Machine-learning estimates, not calculations

ML-predicted r2SCAN+rVV10 predicts that P63mc MoN(10-10) on I4/mmm Mn2Au(110) has an ideal work of separation (W_sep) of 2.8 J/m2.
ML-predicted r2SCAN+rVV10 predicts that a TiTc(110) [Pm3̄m]/Nd₂O₂Te(103) [I4/mmm] junction (remark: this method failed a lab check: work of separation) has an ideal work of separation (W_sep) of 1.9 J/m2.
ML-predicted r2SCAN+rVV10 gives a Sr₃GaN₃(0001) [P6₃/m]/CaF₂(111) [Fm3̄m] junction an ideal work of separation (W_sep) of 0.7 J/m2.
ML-predicted r2SCAN+rVV10 gives a PtIn₂(110) [Fm3̄m]/RbPrSe₂(101̄4) [R3̄m] junction (remark: this method failed a lab check: work of separation) an ideal work of separation (W_sep) of 0.7 J/m2.
ML-predicted r2SCAN+rVV10 predicts that a VRh₃(111) [Pm3̄m]/ZrRh₃(111) [Pm3̄m] junction has an ideal work of separation (W_sep) of 5.4 J/m2.
ML-predicted r2SCAN+rVV10 predicts that In(101) on NaF(110) (rock salt structure) (remark: this method failed a lab check: a work of adhesion's change between two substrates) has a separation work of 0.4 J/m2.
ML-predicted r2SCAN+rVV10 predicts that an AlAs(110) [F4̄3m]/Ba₅Ta₄O₁₅(0001) [P3̄m1] junction has an ideal work of separation (W_sep) of 0.3 J/m2.
ML-predicted r2SCAN+rVV10 gives a NiB(111) [Cmcm]/MgSiN₂(100) [Pna2₁] junction (remark: this method failed a lab check: work of separation) an ideal work of separation (W_sep) of 2.4 J/m2.
ML-predicted r2SCAN+rVV10 predicts that P42/ncm AuI(001) on P4/nmm TmOI(001) has an ideal work of separation (W_sep) of 0.2 J/m2.
ML-predicted r2SCAN+rVV10 predicts that the K(110)–TiSi(110) (FeB type) interface (remark: this method has passed no lab check, and failed one on pairs that react) has a separation work of 0.9 J/m2.
ML-predicted r2SCAN+rVV10 predicts that the Ag(111)–Ta₂C(0001) (anti-CdI2 type) interface (remark: this method has passed no lab check, and failed one on pairs that react) has a separation work of 3.3 J/m2.
ML-predicted r2SCAN+rVV10 gives a Nb₃Pt(100) [Pm3̄n]/YScO₃(100) [Pnma] junction (remark: this method failed a lab check: work of separation) an ideal work of separation (W_sep) of 2.4 J/m2.